# Approximate values from a learned model for real and hypothetical materials

| compound | symmetry | theory | result |
|---|---|---|---|
| AlCaGaS4(100) slab | P4/nbm | ML-r2SCAN+rVV10 | ionization potential (IP) 6.90 eV |
| ZrSbN3 | P21 | ML-r2SCAN, without spin-orbit coupling, over all directions | average electron effective mass 0.64 m0 |